Zn0.1875Cd0.8125Se/Cd0.125Mg0.875Se on Zn0.375Cd0.625Se(001) by ML-HSE06 + spin-orbit coupling (remark: this method failed a lab check) → VBO (Zn0.1875Cd0.8125Se relative to Cd0.125Mg0.875Se) 0.7 eV
junction between GaSb and Al0.375Ga0.625As0.375Sb0.625, coherently strained to (001)-oriented Al0.9375Ga0.0625Sb by ML-HSE06 + spin-orbit coupling (remark: this method failed a lab check) → VBO (GaSb relative to Al0.375Ga0.625As0.375Sb0.625) 0.2 eV
junction between Ge1−xSnx (x = 0.125) and Si1−xGex (x = 0.25), coherently strained to (001)-oriented Si0.3125Ge0.6875 by ML-HSE06 + spin-orbit coupling (remark: this method failed a lab check) → VBO (Ge0.875Sn0.125 relative to Si0.75Ge0.25) 0.8 eV
junction between Al0.125Ga0.875As0.5P0.5 and AlxGa1−xAs (x = 0.6875), coherently strained to (001)-oriented GaAs by ML-HSE06 + spin-orbit coupling (remark: this method failed a lab check) → VBO (Al0.125Ga0.875As0.5P0.5 relative to Al0.6875Ga0.3125As) 0.2 eV
junction between In0.125Ga0.875As0.3125Sb0.6875 and In0.3125Al0.5625Ga0.125Sb, coherently strained to (001)-oriented GaSb by ML-HSE06 + spin-orbit coupling (remark: this method failed a lab check) → VBO (In0.125Ga0.875As0.3125Sb0.6875 relative to In0.3125Al0.5625Ga0.125Sb) 0.1 eV
junction between InAs1−xPx (x = 0.5625) and Al0.75Ga0.25As0.5625Sb0.4375, coherently strained to (001)-oriented In0.75Al0.25As by ML-HSE06 + spin-orbit coupling (remark: this method failed a lab check) → VBO (InAs0.4375P0.5625 relative to Al0.75Ga0.25As0.5625Sb0.4375) -0.3 eV
junction between ZnS0.125Se0.375Te0.5 and CdS0.75Se0.125Te0.125, coherently strained to (001)-oriented InP by ML-HSE06 + spin-orbit coupling (remark: this method failed a lab check) → VBO (ZnS0.125Se0.375Te0.5 relative to CdS0.75Se0.125Te0.125) 0.5 eV
junction between InAs1−xSbx (x = 0.0625) and In0.375Al0.25Ga0.375Sb, coherently strained to (001)-oriented InAs0.8125Sb0.1875 by ML-HSE06 + spin-orbit coupling (remark: this method failed a lab check) → VBO (InAs0.9375Sb0.0625 relative to In0.375Al0.25Ga0.375Sb) -0.5 eV
junction between AlAs1−xSbx (x = 0.9375) and InP1−xSbx (x = 0.5), coherently strained to (001)-oriented GaSb by ML-HSE06 + spin-orbit coupling (remark: this method failed a lab check) → VBO (AlAs0.0625Sb0.9375 relative to InP0.5Sb0.5) -0.1 eV
junction between AlAs1−xPx (x = 0.25) and AlAs1−xPx (x = 0.125), coherently strained to (001)-oriented AlAs0.75P0.25 by ML-HSE06 + spin-orbit coupling (remark: this method failed a lab check) → VBO (AlAs0.75P0.25 relative to AlAs0.875P0.125) -0.1 eV
junction between InAs and In0.625Al0.25Ga0.125Sb, coherently strained to (110)-oriented GaSb by ML-HSE06 + spin-orbit coupling (remark: this method failed a lab check) → VBO (InAs relative to In0.625Al0.25Ga0.125Sb) -0.8 eV
In0.25Al0.625Ga0.125Sb/AlAs0.125Sb0.875 on AlAs0.125Sb0.875(001) by ML-HSE06 + spin-orbit coupling (remark: this method failed a lab check) → VBO (In0.25Al0.625Ga0.125Sb relative to AlAs0.125Sb0.875) 0.3 eV
junction between GaAs1−xPx (x = 0.0625) and Si1−xGex (x = 0.125), coherently strained to (110)-oriented Si by ML-HSE06 + spin-orbit coupling (remark: this method failed a lab check) → VBO (GaAs0.9375P0.0625 relative to Si0.875Ge0.125) 0.4 eV
junction between AlAs1−xSbx (x = 0.3125) and GaAs1−xPx (x = 0.6875), coherently strained to (001)-oriented InP by ML-HSE06 + spin-orbit coupling (remark: this method failed a lab check) → VBO (AlAs0.6875Sb0.3125 relative to GaAs0.3125P0.6875) -0.2 eV
junction between In0.5625Al0.1875Ga0.25As and GaAs1−xPx (x = 0.75), coherently strained to (001)-oriented GaAs by ML-HSE06 + spin-orbit coupling (remark: this method failed a lab check) → VBO (In0.5625Al0.1875Ga0.25As relative to GaAs0.25P0.75) 0.3 eV
junction between Si1−xGex (x = 0.40625) and GaAs0.1875P0.375Sb0.4375, coherently strained to (001)-oriented Ge by ML-HSE06 + spin-orbit coupling (remark: this method failed a lab check) → VBO (Si0.59375Ge0.40625 relative to GaAs0.1875P0.375Sb0.4375) -0.2 eV
junction between InxGa1−xAs (x = 0.3125) and In0.1875Al0.75Ga0.0625As0.6875Sb0.3125, coherently strained to (001)-oriented GaAs by ML-HSE06 + spin-orbit coupling (remark: this method failed a lab check) → VBO (In0.3125Ga0.6875As relative to In0.1875Al0.75Ga0.0625As0.6875Sb0.3125) -0.1 eV
InAs0.8125P0.1875/In0.8125Al0.1875As on InP(001) by ML-HSE06 + spin-orbit coupling (remark: this method failed a lab check) → VBO (InAs0.8125P0.1875 relative to In0.8125Al0.1875As) 0.1 eV
AlAs0.875P0.125/In0.75Al0.125Ga0.125As0.75Sb0.25 on GaAs(001) by ML-HSE06 + spin-orbit coupling (remark: this method failed a lab check) → VBO (AlAs0.875P0.125 relative to In0.75Al0.125Ga0.125As0.75Sb0.25) -1.2 eV
junction between AlxGa1−xAs (x = 0.125) and GaAs1−xPx (x = 0.0625), coherently strained to (001)-oriented GaP by ML-HSE06 + spin-orbit coupling (remark: this method failed a lab check) → VBO (Al0.125Ga0.875As relative to GaAs0.9375P0.0625) 0.0 eV
junction between InAs and Hg0.5Cd0.25Mg0.25Se, coherently strained to (001)-oriented InP0.6875Sb0.3125 by ML-HSE06 + spin-orbit coupling (remark: this method failed a lab check) → VBO (InAs relative to Hg0.5Cd0.25Mg0.25Se) 0.6 eV
junction between Si1−xSnx (x = 0.0625) and Si1−xGex (x = 0.59375), coherently strained to (001)-oriented GaAs by ML-HSE06 + spin-orbit coupling (remark: this method failed a lab check) → VBO (Si0.9375Sn0.0625 relative to Si0.40625Ge0.59375) -0.2 eV
junction between GaAs1−xSbx (x = 0.5625) and AlAs1−xPx (x = 0.1875), coherently strained to (001)-oriented InP by ML-HSE06 + spin-orbit coupling (remark: this method failed a lab check) → VBO (GaAs0.4375Sb0.5625 relative to AlAs0.8125P0.1875) 0.9 eV
junction between Al0.125Ga0.875As0.5Sb0.5 and In0.8125Ga0.1875As0.3125P0.6875, coherently strained to (110)-oriented InP by ML-HSE06 + spin-orbit coupling (remark: this method failed a lab check) → VBO (Al0.125Ga0.875As0.5Sb0.5 relative to In0.8125Ga0.1875As0.3125P0.6875) 0.6 eV
GaSb/Ge on In0.875Al0.125As(001) by ML-HSE06 + spin-orbit coupling (remark: this method failed a lab check) → VBO (GaSb relative to Ge) -0.1 eV
junction between AlP1−xSbx (x = 0.125) and ZnxCd1−xSe (x = 0.8125), coherently strained to (001)-oriented Zn0.8125Cd0.1875Se by ML-HSE06 + spin-orbit coupling (remark: this method failed a lab check) → VBO (AlP0.875Sb0.125 relative to Zn0.8125Cd0.1875Se) 0.5 eV
junction between In0.125Al0.125Ga0.75N and ZnO, coherently strained to (0001)-oriented Cd0.25Zn0.75O by ML-HSE06 + spin-orbit coupling (remark: this method failed a lab check) → VBO (In0.125Al0.125Ga0.75N relative to ZnO) 0.0 eV
junction between InxAl1−xAs (x = 0.1875) and InxAl1−xP (x = 0.6875), coherently strained to (110)-oriented GaAs by ML-HSE06 + spin-orbit coupling (remark: this method failed a lab check) → VBO (In0.1875Al0.8125As relative to In0.6875Al0.3125P) 0.2 eV
InAs/Al0.5625Ga0.4375As on GaAs(001) by ML-HSE06 + spin-orbit coupling (remark: this method failed a lab check) → VBO (InAs relative to Al0.5625Ga0.4375As) 0.6 eV
junction between AlP1−xSbx (x = 0.0625) and Al0.6875Ga0.3125As0.125P0.875, coherently strained to (001)-oriented GaP by ML-HSE06 + spin-orbit coupling (remark: this method failed a lab check) → VBO (AlP0.9375Sb0.0625 relative to Al0.6875Ga0.3125As0.125P0.875) 0.1 eV
junction between CdSe and Hg0.1875Cd0.125Mg0.6875Se, coherently strained to (110)-oriented Ge by ML-HSE06 + spin-orbit coupling (remark: this method failed a lab check) → VBO (CdSe relative to Hg0.1875Cd0.125Mg0.6875Se) 0.4 eV
junction between ZnTe and InxAl1−xSb (x = 0.5), coherently strained to (110)-oriented GaSb by ML-HSE06 + spin-orbit coupling (remark: this method failed a lab check) → VBO (ZnTe relative to In0.5Al0.5Sb) -0.8 eV